Output of a DFT surrogate (not first-principles results):

1. Sm6Eu2Hf9Cd4Sb3Au9 (space group Amm2): ML-r2SCAN single-crystal elastic constant C11 145 GPa
2. strontium platinum zinc silicide SrPtZn2Si (space group P4/mmm, tetragonal): ML-r2SCAN single-crystal elastic constant C11 167 GPa
3. MoSeBr3 (space group P2/c, monoclinic): ML-r²SCAN+U+rVV10 single-crystal elastic constant C11 30 GPa
4. Co3Zn4Y2Ca7Si13 (space group Pnma, orthorhombic): ML-r2SCAN single-crystal elastic constant C11 157 GPa
5. Hf-Rh-Zn-Ga compound HfRh4Zn2Ga (space group P4/mmm, tetragonal): ML-r2SCAN single-crystal elastic constant C11 329 GPa
6. MgH2C4O4 (space group C2/c, monoclinic): ML-r2SCAN single-crystal elastic constant C11 77 GPa
7. Ca3BO3As (space group P6_3/mmc, hexagonal): ML-r2SCAN single-crystal elastic constant C11 159 GPa
8. H19C18N16Cl3O13 (space group P-1, triclinic): ML-r2SCAN single-crystal elastic constant C11 29 GPa
9. silver zinc germanide AgZn4Ge (space group F-43m, cubic): ML-r2SCAN single-crystal elastic constant C11 99 GPa
10. Sc3As2Te (space group I4/mmm, tetragonal): ML-r2SCAN single-crystal elastic constant C11 165 GPa
11. HfB3 (space group R-3m): ML-r2SCAN single-crystal elastic constant C11 557 GPa
12. Y2Pd3ZnSi4 (space group P-4m2): ML-r2SCAN single-crystal elastic constant C11 195 GPa
13. Cu2CoVNa3Se6 (space group P2_1/m, monoclinic): ML-r²SCAN+rVV10 single-crystal elastic constant C11 59 GPa
14. Ge4Ta3Ni (space group I4_1/amd, tetragonal): ML-r2SCAN single-crystal elastic constant C11 285 GPa
15. samarium yttrium selenide SmY4Se5 (space group R-3m, rhombohedral): ML-r²SCAN+rVV10 single-crystal elastic constant C11 126 GPa
16. Y-Au compound Y3Au2 (space group I4/mmm, tetragonal): ML-r2SCAN single-crystal elastic constant C11 115 GPa